Neural-network predictions for real and hypothetical materials (not simulated directly):

When the (10-12) surface of Co2NbAg (P63/mmc) is calculated with ML-r2SCAN meta-GGA, the surface energy γ is 2.0 J m⁻².